## Ag3PbPt11Ru3 [P4/nmm]
ML-r2SCAN meta-GGA results
plasma frequency ω_p: 4.01 eV